Tb3Cu4Sn4 (space group Immm) was studied in ML-r2SCAN, where its intraband plasma frequency equals 3.1 eV.